Within ML-r²SCAN+rVV10 with HSE06 band edges, β-Ba2TiO4(001) with a hexagonal PtSn(10-10) overlayer (remark: this method failed a lab check) is found to have an electron barrier of 2.7 eV. amorphous Ge26Se50Te18S6 was studied in ML-DFT-r2SCAN (remark: a learned potential made the glass), where its static dielectric constant equals 10.